{"compound": "amorphous In0.1Ge0.16Si0.23Te0.51", "method": "ML-r2SCAN+rVV10", "remark": "a learned potential made the glass", "density [g/cm³]": 4.91}
{"compound": "amorphous Al0.51Nb0.49O1.99", "method": "ML-r2SCAN+rVV10", "remark": "a learned potential made the glass", "density [g/cm³]": 4.00}
{"compound": "amorphous In85Ge10Sn5 oxide", "method": "ML-r2SCAN+rVV10", "remark": "a learned potential made the glass", "density [g/cm³]": 6.66}
{"compound": "amorphous Sn65Ge19Zn12Al4 oxide", "method": "ML-r2SCAN+rVV10", "remark": "a learned potential made the glass", "density [g/cm³]": 6.01}
{"compound": "amorphous Al0.7La0.16Ti0.14O1.57", "method": "ML-r2SCAN+rVV10", "remark": "a learned potential made the glass", "density [g/cm³]": 3.95}
{"compound": "amorphous Ge0.06Sb0.45Te0.49", "method": "ML-r2SCAN+rVV10", "remark": "a learned potential made the glass", "density [g/cm³]": 5.87}
{"compound": "glassy 82SiO2–6.6La2O3–8.7TiO2–2.7B2O3 (mol%)", "method": "ML-r2SCAN+rVV10", "remark": "a learned potential made the glass", "density [g/cm³]": 2.86}
{"compound": "amorphous Sn0.18Se0.37S0.45", "method": "ML-r2SCAN+rVV10", "remark": "a learned potential made the glass", "density [g/cm³]": 3.71}
{"compound": "amorphous Ta0.68Ir0.09Si0.07P0.16", "method": "ML-DFT-r2SCAN", "remark": "a learned potential made the glass", "density [g/cm³]": 14.68}
{"compound": "amorphous Ga0.25Te0.43Se0.32", "method": "ML-r2SCAN+rVV10", "remark": "a learned potential made the glass", "density [g/cm³]": 5.14}
{"compound": "amorphous Ta0.63La0.31Hf0.06O2.16", "method": "ML-r2SCAN+rVV10", "remark": "a learned potential made the glass", "density [g/cm³]": 7.50}
{"compound": "amorphous silicon aluminum oxynitride (Al/(Si+Al) = 0.23, N/(N+O) = 0.49)", "method": "ML-r2SCAN+rVV10", "remark": "a learned potential made the glass", "density [g/cm³]": 2.84}